Neural-network predictions for real and hypothetical materials (not first-principles results).

With ML-HSE, we obtain for rhombohedral Ca3Zn2O2N2 (R-3m) an ion-clamped dielectric constant of 4.6.

Calculations on monoclinic MnC4N2H4Cl2 (C2/m) with ML-HSE yield an ion-clamped dielectric constant of 2.9.

Calculations on cubic Cr3Ho7O13Cl (F-43c) with ML-HSE yield an ion-clamped dielectric constant of 4.1.

Calculations on AgZn2AlS4 (I-42m) with ML-r²SCAN yield an ion-clamped dielectric constant of 5.4.

With ML-HSE, we obtain for triclinic WHf2O6 (P-1) an ion-clamped dielectric constant of 5.4.

With ML-r²SCAN, we obtain for tetragonal ordered MgTe0.75Se0.25 (P-4m2) an electronic contribution to the dielectric constant from r2SCAN of 4.8.

With ML-r2SCAN and r2SCAN+rVV10, we obtain for Cs2AgVS4 (Fddd) an ion-clamped dielectric constant of 4.1.

Calculations on tetragonal La2Be2GeO7 (P-421m) with ML-HSE yield an ion-clamped dielectric constant of 3.5.

With ML-HSE, we obtain for trigonal Fe2O2S (P-3m1) an ion-clamped dielectric constant of 8.0.

Calculations on triclinic C11H6ClMnO4S (P-1) with ML-HSE yield an ion-clamped dielectric constant of 3.1.

Calculations on monoclinic ZnBe2S3 (Cc) with ML-r²SCAN yield an ion-clamped dielectric constant of 5.2.

With ML-r²SCAN, we obtain for Li5Ga10Nb3V2N20 (P21) an ion-clamped dielectric constant of 6.2.